GaCo4Sr2Si3 in P4mm by ML-DFT (r2SCAN) -> resistivity × MFP, worst axis 25.4 ×10⁻¹⁶ Ω m²
Al5CoY6 in Cmmm by ML-DFT (r2SCAN) -> resistivity × MFP, worst axis 45.6 ×10⁻¹⁶ Ω m²